Machine-learning estimates, not calculations

| Compound | Space group | Case | Theory | Remark | Charge-state transition level (2-/3-) referenced to the VBM [eV] |
|---|---|---|---|---|---|
| HfO2 | Pca21 | C on Hf's site next to W on Hf's site | ML-estimated hybrid DFT (HSE06) | shallow levels aren't counted | 4.89 |